# Approximate values from a learned model for real and hypothetical materials (not first-principles results)

Task: estimate the ML-r²SCAN+rVV10 with HSE06 band edges result for I4/mmm In(101) on C2/c CaAl4O7(110) (remark: this method failed a lab check).
Answer: Schottky barrier height for electrons 2.02 eV

Q: What does ML-DFT-HSE06 give for Ti3GeBi4O14 [Fd-3m]?
A: The electron effective mass m* is 1.88 m0.

Q: What does ML-DFT-r2SCAN give for Ca3La7SnAs2Se7 [C2/m]?
A: The bulk resistivity at room temperature is 34.1 μΩ-cm.

Q: What does ML-r²SCAN+rVV10 give for La3InGa2N6 [P1]?
A: The electron effective mass m* is 0.61 m0.

Task: estimate the ML-r²SCAN+rVV10 result for P-3m1 Sc2C(0001) on Cmcm CaSO4(100) (remark: this method failed a lab check).
Answer: interfacial work of separation 0.93 J m-2

Q: What does ML-r²SCAN+rVV10 give for a-SiNbGeOx (Si:Nb:Ge = 55:26:19) (remark: a learned potential made the glass)?
A: The material density is 2.99 g cm⁻³.

Task: estimate the ML-DFT-r2SCAN result for RuTeO4 [C2/c] (remark: without LO-TO splitting).
Answer: highest optical phonon frequency at Γ 724 cm-1

Task: estimate the ML-DFT-HSE06 result for Y4Bi2SbAs [P2/m].
Answer: estimated bandgap energy 0.00 eV

Q: What does ML-DFT-r2SCAN give for the GaAs(001)–Hf5Ge3 interface?
A: The energy per unit interface area is 0.31 J m-2.

Task: estimate the ML-DFT-r2SCAN result for In2Sn3Bi2O12 [P-1].
Answer: electron effective mass m* 0.59 m0

Q: What does ML-r²SCAN with HSE06 band edges give for vanadium incorporated on the Si sublattice in Ba9Sr3Si4Te4Se16 [Cm] (in the growth that favours it most) (remark: further charges may be stable)?
A: The ΔH_f (E_F = E_VBM + E_g/2) is 0.49 eV.

Q: What does ML-r²SCAN with HSE06's shift give for a-AlGeSnOx (Al:Ge:Sn = 46:32:22) (remark: a learned potential made the glass; this method failed a lab check)?
A: The estimated Tauc bandgap E_g is 3.70 eV.

Task: estimate the ML-r²SCAN with HSE06 band edges result for a missing O atom in Ba2ZrO4 [I4/mmm] (in the growth that favours it most) (remark: further charges may be stable).
Answer: ΔH_f (E_F = E_VBM + E_g/2) -1.63 eV

Task: estimate the ML model of a dielectric-dependent hybrid with spin–orbit coupling result for a LaGaO3/NaSbO3 heterostructure on a (001) LaInO3 substrate (remark: this method failed a lab check).
Answer: valence band offset (LaGaO3 relative to NaSbO3) 0.38 eV

Task: estimate the ML-DFT-r2SCAN result for Mn2MgAl [C222].
Answer: plasma frequency 2.71 eV

Task: estimate the ML-r²SCAN+rVV10 result for GaSn2Te4 [Fd-3m].
Answer: plasma frequency 2.50 eV